Machine-learning estimates for real and hypothetical materials

Q: What does ML-DFT (r2SCAN) give for the (121) face of β-Dy2B4O9 (from the bulk band edges) (remark: 4f levels left out)?
A: The ionization potential is 7.39 eV.